Surrogate-model predictions

{"formula": "monoclinic HfO2", "case": "substitutional Y on the Hf sublattice paired with a missing Hf atom", "xc": "ML-HSE06", "remark": "shallow levels aren't counted", "charge transition level (0/-1) below the conduction band minimum [eV]": 4.58}
{"formula": "α-Al2O3", "case": "Au in interstitial configuration with charge +2", "xc": "surrogate r2SCAN", "activation energy for migration [eV]": 1.91}
{"formula": "anatase TiO2", "sg": "I41/amd", "case": "Zr substituting for Ti directly beside the P-on-Ti substitution", "xc": "ML-estimated HSE06", "remark": "shallow levels aren't counted", "position of the +1/-1 level above the VBM [eV]": 3.62}
{"formula": "monoclinic ZrO2", "case": "nearest-neighbour configuration of the Mg_Zr substitutional defect and Ca on the Zr sublattice", "xc": "estimated HSE06", "binding energy (positive if they attract) (Fermi level at mid-gap) [eV]": -0.58}
{"formula": "bixbyite In2O3", "case": "single In vacancy with Sb occupying one In site as its nearest neighbour", "xc": "ML-HSE06", "remark": "shallow levels aren't counted", "location of ε(+2/-1) above the valence band edge [eV]": 1.51}
{"formula": "B4 ZnO", "case": "first-neighbour pair formed by the O-on-Zn substitution and an interstitial Cl atom", "xc": "ML-predicted HSE06", "neutral complex dissociation energy [eV]": 2.75}
{"formula": "Hf0.5Zr0.5O2 in hafnia's polar orthorhombic form, with Hf and Zr in alternate (001) planes", "case": "In_Zr-Cu_i complex", "xc": "surrogate HSE06", "complex binding energy for total charge +1 [eV]": 0.6}
{"formula": "orthorhombic Si2N2O", "case": "interstitial Ga with charge 0", "xc": "ML-estimated r2SCAN", "rate-limiting migration barrier [eV]": 0.56}
{"formula": "cubic BAs", "case": "one Li atom in place of a host B atom adjacent to an interstitial Cl atom", "xc": "ML-HSE06", "remark": "shallow levels aren't counted", "CBM-referenced depth of ε(0/-1) [eV]": 1.33}
{"formula": "beta-Si3N4", "case": "Mg replacing a Si atom next to Zr at a Si site", "xc": "surrogate HSE06", "remark": "shallow levels aren't counted", "thermodynamic 0/-1 level above the valence band [eV]": 0.92}
{"formula": "3C-SiC", "case": "complex of Te on the Si sublattice and Ge occupying one Si site at nearest-neighbour separation", "xc": "estimated HSE06", "Fermi-level-dependent binding energy at the valence band's top [eV]": -0.08}
{"formula": "α-quartz SiO2", "case": "O interstitial next to Re occupying one Si site", "xc": "ML-HSE06", "fixed-charge binding energy for Re_Si(+2) + O_i(0) → Re_Si–O_i(+2) [eV]": 1.75}
{"formula": "rhombohedral LaAlO3", "sg": "R-3c", "case": "Zn on La's site next to interstitial H", "xc": "ML-predicted HSE06", "remark": "shallow levels aren't counted", "ε(+1/0) above the valence band maximum [eV]": 0.38}
{"formula": "AlN", "case": "N-site I with an adjacent N vacancy in the +3 charge state, wurtzite", "xc": "ML-predicted r2SCAN", "long-range migration barrier [eV]": 4.59}
{"formula": "Y3Al5O12 (yttrium aluminum oxide)", "sg": "Ia-3d", "case": "vanadium diffusing interstitially, garnet, neutral", "xc": "ML-estimated r2SCAN", "migration barrier [eV]": 0.84}
{"formula": "C", "sg": "Fd-3m", "case": "migration of interstitial Sb, diamond-cubic, charge +3", "xc": "estimated r2SCAN", "rate-limiting migration barrier [eV]": 5.69}